According to an ML model of a dielectric-dependent hybrid + spin-orbit coupling, β-Al0.25In0.5Ga1.25O3/β-Al1.5Ga0.5O3 on β-AlGaO3(−201) (remark: this method failed a lab check) has a valence band lineup (β-Al0.25In0.5Ga1.25O3 measured from β-Al1.5Ga0.5O3) of 0.9 eV.
At the ML-r²SCAN+rVV10 level, TiP2Se6 in R3, no. 146 (evaluated at temperature T = 300 K) shows an isotopically pure lattice thermal conductivity of 4 W m⁻¹ K⁻¹.
According to ML-r²SCAN+U, V2Au2O7 in P-1, no. 2 has a predicted E_gap of 0.5 eV.
According to ML-r2SCAN, non-crystalline 81TiO2·19ZnO (remark: a learned potential made the glass) has a static dielectric constant of 29.